ML-HSE gives trigonal Sc₃Fe₅Co [P-3m1, trigonal] a predicted Eg of 0.0 eV.
ML-HSE predicts that monoclinic AgInAs₂ [C2/m, monoclinic] has a predicted Eg of 0.0 eV.
ML-HSE predicts that tetragonal YSnOSe₂ [P4/nmm, tetragonal] has a predicted Eg of 0.0 eV.
ML-HSE predicts that triclinic AgScIr₂O₆ [P-1, triclinic] has a predicted Eg of 0.9 eV.